Estimates for ideal, clean interfaces

According to ML-r2SCAN+rVV10, rhombohedral RbLaSe$_{2}$ (10$\bar{1}$4) on top of orthorhombic GeF$_{2}$ (011) has a work of separation per unit area of 0.6 J m-2.